TaVC(110) surface (P4/nmm) was studied in ML-r²SCAN, where its vacuum work function equals 4.4 eV.
Ag and Pd on each other's sites in Ti4PdAg3 (P4/mmm) (charge: 0) was studied in ML-r²SCAN, where its energy required to interchange two atoms on nearby lattice sites equals -0.1 eV.
Within ML-r2SCAN+U, LiNiGaO4 (C2/c) is found to have a G-modulus of 80 GPa.
Li and Ti on each other's sites in Li6Ti2O7 (C2/c) (charge: 0) was studied in ML-r²SCAN, where its energy required to interchange two atoms on nearby lattice sites equals 1.2 eV.
Within ML-r²SCAN, Ba₅Sn₃Ge₆O₂₂ (I4₁md) is found to have an electronic contribution to the dielectric constant of 3.9.
The (010) surface of VNi6Mo6O23 (C2221) (from the bulk band edges) was studied in ML-HSE06, where its ionization energy equals 6.4 eV.
Within ML-r²SCAN, iridium in nickel at 550 K is found to have a free energy of solute segregation to grain boundaries of -0.2 eV.
Within ML-HSE06 + spin-orbit coupling, InP/Hg₀.₅Mg₀.₅S₀.₆₂₅Te₀.₃₇₅ (substrate: InP(001)) (remark: this method failed a lab check) is found to have a conduction band offset Ec(Hg₀.₅Mg₀.₅S₀.₆₂₅Te₀.₃₇₅) − Ec(InP) of -0.2 eV.